Surrogate-model predictions

estimated HSE06 run on theta-aluminum(III) oxide, Nb(Al)–Al(i) complex (remark: shallow levels aren't counted) finished: transition level (5+/4+) above Ev = 2.13 eV
surrogate HSE06 run on 2H-aluminium nitride, Cl(N)–Vac(Al) complex (remark: shallow levels aren't counted) finished: acceptor level (0/-) above Ev = 2.61 eV
ML-predicted r2SCAN run on wurtzite gallium mononitride, interstitial fluorine diffusion, charge state +1 finished: migration barrier = 1.63 eV
surrogate HSE06 run on monoclinic hafnium(IV) oxide, Hf(O)–Nb(Hf) complex (remark: shallow levels aren't counted) finished: transition level (7+/5+) above Ev = 1.93 eV